These calculated values have been blurred a little, so none is exact.

According to approximate HSE06 hybrid DFT, the binding energy (energy cost of separating the pair) for Si$_{\mathrm{Hf}}^{+}$ + F$_{\mathrm{i}}^{+}$ ⇌ (Si$_{\mathrm{Hf}}$–F$_{\mathrm{i}}$)$^{2+}$ for the Si–F complex (Si$_{\mathrm{Hf}}$–F$_{\mathrm{i}}$) in monoclinic HfO$_{2}$ (P2$_{1}$/c) (remark: Si_Hf–F_i(+2) can rearrange into a lower defect; Si_Hf–F_i can rearrange into a lower defect; the host may rearrange around Si_Hf–F_i(+2); F_i(+1) can rearrange into a lower defect; F_i can rearrange into a lower defect) equals 0.50 eV.
In the approximate r2SCAN meta-GGA description of the In–N complex (In$_{\mathrm{Ga}}$–N$_{\mathrm{i}}$) in wurtzite GaN (P6$_{3}$mc), the binding energy (energy cost of separating the pair) for In$_{\mathrm{Ga}}^{0}$ + N$_{\mathrm{i}}^{2+}$ ⇌ (In$_{\mathrm{Ga}}$–N$_{\mathrm{i}}$)$^{2+}$ is about -0.20 eV.
Entry for the C–F complex (C$_{\mathrm{O}}$–F$_{\mathrm{O}}$) in ordered Hf$_{0.5}$Zr$_{0.5}$O$_{2}$ (Pc, an ordered alloy): approximate HSE06 hybrid DFT binding energy (energy cost of separating the pair) for C$_{\mathrm{O}}^{2-}$ + F$_{\mathrm{O}}^{+}$ ⇌ (C$_{\mathrm{O}}$–F$_{\mathrm{O}}$)$^{-}$ = about 0.54 eV.
System: In on Hf's site next to Y on Hf's site in monoclinic HfO2 (P21/c) (remark: the host may rearrange around In_Hf–Y_Hf(0); the host may rearrange around In_Hf(+1); the host may rearrange around Y_Hf(+1)); functional: approximate HSE06 hybrid DFT; binding energy (energy cost of separating the pair) for Fermi level at the host's own trapped hole's level: about 0.84 eV.
Approximate HSE06 hybrid DFT binding energy (energy cost of separating the pair) for E$_{F}$ = E$_{v}$ + E$_{g}$/2 for Mg on Ga's site next to interstitial Be in wurtzite GaN (P63mc): 1.45 eV.
Result for Ti on Al's site next to interstitial H in α-Al2O3 (R-3c), approximate PBE0 level, binding energy (energy cost of separating the pair) for Ti$_{\mathrm{Al}}^{0}$ + H$_{\mathrm{i}}^{0}$ ⇌ (Ti$_{\mathrm{Al}}$–H$_{\mathrm{i}}$)$^{0}$: about 1.9 eV.
Approximate r2SCAN meta-GGA predicts the binding energy (energy cost of separating the pair) for N$_{\mathrm{As}}^{0}$ + Te$_{\mathrm{As}}^{+}$ ⇌ (N$_{\mathrm{As}}$–Te$_{\mathrm{As}}$)$^{+}$ for the N–Te complex (N$_{\mathrm{As}}$–Te$_{\mathrm{As}}$) in ZB GaAs to be about 0.2 eV.
Estimated binding energy (energy cost of separating the pair) for Al$_{\mathrm{Zr}}^{+}$ + Ca$_{\mathrm{Zr}}^{0}$ ⇌ (Al$_{\mathrm{Zr}}$–Ca$_{\mathrm{Zr}}$)$^{+}$ for the Al–Ca complex (Al$_{\mathrm{Zr}}$–Ca$_{\mathrm{Zr}}$) in monoclinic ZrO$_{2}$ (P2$_{1}$/c) (remark: the host may rearrange around Al_Zr–Ca_Zr(+1); a lower state of Al_Zr–Ca_Zr(+1) may be missing; the host may rearrange around Al_Zr(+1); the host may rearrange around Ca_Zr(0)) (approximate HSE06 hybrid DFT): 1.33 eV.
Result for a vacancy of Si next to interstitial O in β-Si3N4 (P63/m) (remark: v_Si–O_i can rearrange into a lower defect; v_Si can rearrange into a lower defect), approximate r2SCAN meta-GGA level, binding energy (energy cost of separating the pair) for v$_{\mathrm{Si}}^{2-}$ + O$_{\mathrm{i}}^{-}$ ⇌ (v$_{\mathrm{Si}}$–O$_{\mathrm{i}}$)$^{3-}$: 1.4 eV.
For the Ga–Sr complex (Ga$_{\mathrm{Hf}}$–Sr$_{\mathrm{Hf}}$) in ordered Hf$_{0.5}$Zr$_{0.5}$O$_{2}$ (Pc, an ordered alloy) (remark: the host may rearrange around Ga_Hf–Sr_Hf(-1)), the binding energy (energy cost of separating the pair) for Ga$_{\mathrm{Hf}}^{-}$ + Sr$_{\mathrm{Hf}}^{0}$ ⇌ (Ga$_{\mathrm{Hf}}$–Sr$_{\mathrm{Hf}}$)$^{-}$ expected from approximate HSE06 hybrid DFT is 1.40 eV.
For the F–Si complex (F$_{\mathrm{O}}$–Si$_{\mathrm{In}}$) in cubic In$_{2}$O$_{3}$, we find the approximate r2SCAN meta-GGA binding energy (energy cost of separating the pair) for F$_{\mathrm{O}}^{+}$ + Si$_{\mathrm{In}}^{+}$ ⇌ (F$_{\mathrm{O}}$–Si$_{\mathrm{In}}$)$^{2+}$ to be 0.2 eV.
Approximate HSE06 hybrid DFT predicts the binding energy (energy cost of separating the pair) for Fermi level at the host's own trapped hole's level for the Lu–Li complex (Lu$_{\mathrm{Hf}}$–Li$_{\mathrm{i}}$) in monoclinic HfO$_{2}$ (P2$_{1}$/c) to be about -0.29 eV.
As for the Mg–Si complex (Mg$_{\mathrm{Hf}}$–Si$_{\mathrm{Hf}}$) in monoclinic HfO$_{2}$ (remark: the host may rearrange around Mg_Hf–Si_Hf(+1); a lower state of Mg_Hf–Si_Hf(+1) may be missing), the binding energy (energy cost of separating the pair) for Mg$_{\mathrm{Hf}}^{0}$ + Si$_{\mathrm{Hf}}^{+}$ ⇌ (Mg$_{\mathrm{Hf}}$–Si$_{\mathrm{Hf}}$)$^{+}$ with approximate r2SCAN meta-GGA comes out at about 1.1 eV.
As for the Ga–La complex (Ga$_{\mathrm{Al}}$–La$_{\mathrm{Al}}$) in sapphire (Al$_{2}$O$_{3}$), the binding energy (energy cost of separating the pair) for Ga$_{\mathrm{Al}}^{0}$ + La$_{\mathrm{Al}}^{0}$ ⇌ (Ga$_{\mathrm{Al}}$–La$_{\mathrm{Al}}$)$^{0}$ with approximate HSE06 hybrid DFT comes out at about 0.3 eV.
The binding energy (energy cost of separating the pair) for n-type limit, E$_{F}$ = E$_{c}$ that approximate HSE06 hybrid DFT assigns to the N–Sn complex (N$_{\mathrm{O}}$–Sn$_{\mathrm{Si}}$) in alpha-quartz SiO$_{2}$ is -1.3 eV.
For a system consisting of the Ga–Ga complex (Ga$_{\mathrm{Cd}}$–Ga$_{\mathrm{Cd}}$) in sphalerite-type CdTe, the approximate HSE06 hybrid DFT binding energy (energy cost of separating the pair) for Ga$_{\mathrm{Cd}}^{+}$ + Ga$_{\mathrm{Cd}}^{+}$ ⇌ (Ga$_{\mathrm{Cd}}$–Ga$_{\mathrm{Cd}}$)$^{2+}$ is -0.09 eV.
Estimated binding energy (energy cost of separating the pair) for Si$_{\mathrm{Hf}}^{0}$ + Si$_{\mathrm{Hf}}^{0}$ ⇌ (Si$_{\mathrm{Hf}}$–Si$_{\mathrm{Hf}}$)$^{0}$ for Si on Hf's site next to Si on Hf's site in HfZrO4 (Pc, an ordered alloy) (approximate r2SCAN meta-GGA): 1.62 eV.
The value we adopt for the approximate HSE06 hybrid DFT binding energy (energy cost of separating the pair) for p-type limit, E$_{F}$ = E$_{v}$ of the Ga–Sb complex (Ga$_{\mathrm{Sn}}$–Sb$_{\mathrm{Sn}}$) in rutile SnO$_{2}$ (P4$_{2}$/mnm) is -0.1 eV.
